Q: What does ML-r2SCAN, quasi-harmonic to first order give for Ba6PoO8 (Fm-3m)?
A: The r²SCAN orientation-averaged coefficient of linear thermal expansion at 300 K is 12.9 10⁻⁶/K.

Task: estimate the ML-r2SCAN+U result for the triclinic MgSnF4(-113) surface (P-1).
Answer: VBM depth below vacuum 6.45 eV

Task: estimate the ML-r2SCAN meta-GGA result for K3CuO (P63/mmc).
Answer: estimated band gap 1.16 eV

Q: What does ML-r2SCAN meta-GGA give for Tm and Si on each other's sites in Tm2Si2O7 (C2/m) (charge: 0)?
A: The energy cost of swapping two nearby atoms is 4.46 eV.

Q: What does ML-r2SCAN+rVV10 give for Be(0001) on BaWO4(001) (scheelite structure) (remark: this method failed a lab check)?
A: The work of interfacial separation per unit area is 0.55 J/m^2.

Q: What does ML-r2SCAN meta-GGA give for monoclinic NbVS6 (Pm)?
A: The electronic part of the relative permittivity at the r²SCAN level is 10.9.

Task: estimate the ML-r2SCAN meta-GGA result for ZrTa2Al (P4/mmm).
Answer: formation energy -0.14 eV/atom

Q: What does ML-r2SCAN meta-GGA give for trigonal ZnSrGeO4 (P-3m1)?
A: The estimated band gap is 3.21 eV.